Estimates from a network trained on simulations for known or invented materials.

We ran ML-r2SCAN+rVV10 with HSE06 band edges on an orthorhombic GeS(001)/rock-salt LiF(100) heterostructure and found that its E_v(GeS) - E_v(LiF) is 4.43 eV.